Estimates, from a fitted model

# ML-estimated highest phonon frequency [cm⁻¹]; ML-estimated volume per atom V₀ [Å³]; ML-estimated formation enthalpy [eV per atom]; ML-estimated polycrystalline bulk modulus [GPa]; ML-estimated shear modulus [GPa]
Sm2PtO4 | 600, 13.9, -2.86, 164, 67
Hf$_{2}$B$_{0.2}$N$_{1.8}$O | 900, 12.0, -2.42, 231, 106
Au$_{2}$Al$_{3}$F$_{15}$ | 680, 12.1, -2.67, 30.3, 30.6
TaSb | 210, 21, -0.24, 138, 74
F$_{2}$ | 1100, 15.2, -0.22, 4.01, 3.52
CeNiN2 | 640, 12.1, -1.07, 164, 81
LiCa$_{2}$ClO$_{6}$ | 970, 11.5, -1.86, 73, 37.0
ZrS1.76Se0.24 | 340, 23, -1.73, 39.9, 26.0